Estimated by a model fitted to DFT

Task: estimate the estimated r²SCAN+rVV10 result for the tetragonal Nb₃B₂(100)/tetragonal GeO₂(100) interface (remark: this method failed a lab check: work of separation).
Answer: work of separation 2.89 J/m^2

Q: What does estimated r²SCAN+rVV10 give for the orthorhombic CuTe(001)/hexagonal YB₂(112̄0) interface?
A: The work of separation is 1.15 J/m^2.

Q: What does estimated r²SCAN+rVV10 give for the B2 SmRh(100)/body-centered cubic Mo(110) interface?
A: The work of separation is 4.48 J/m^2.

Q: What does estimated r²SCAN+rVV10 give for the orthorhombic Pd₃B(001)/rhombohedral CaCN₂(011̄2) interface (remark: this method failed a lab check: work of separation)?
A: The work of separation is 1.05 J/m^2.

Task: estimate the estimated r²SCAN+rVV10 result for the cubic SrPd₂(110)/cubic ScPt₃(110) interface.
Answer: work of separation 3.65 J/m^2

Task: estimate the estimated r²SCAN+rVV10 result for the orthorhombic MoP₂(010)/face-centered cubic Pd(100) interface.
Answer: work of separation 3.57 J/m^2

Task: estimate the estimated r²SCAN+rVV10 result for the tetragonal CuAu(001)/matlockite-type PbBrF(001) interface (remark: this method failed a lab check: work of separation).
Answer: work of separation 0.69 J/m^2

Task: estimate the estimated r²SCAN+rVV10 result for P4/mbm Mo3B2(110) on I4/mmm La2O2Te(103) (remark: this method failed a lab check: work of separation).
Answer: work of separation 1.58 J/m^2